Estimated by a model fitted to DFT

When P63/mcm Ti5Si3(10-10) on R-3m PdCoO2(0001) is calculated with ML-r2SCAN+rVV10, the work of separation is 5.77 J/m2.
When P6_3/mmc Ti2GaN(10-10) deposited on Cmcm ScGe(111) is calculated with ML-r2SCAN+rVV10, the work of separation is 1.43 J/m2.